Machine-learning estimates (not simulated directly).

Task: estimate the ML-r²SCAN+rVV10 result for N₂₁H₁₂ [P2/c].
Answer: valence-band hole effective mass 9 m₀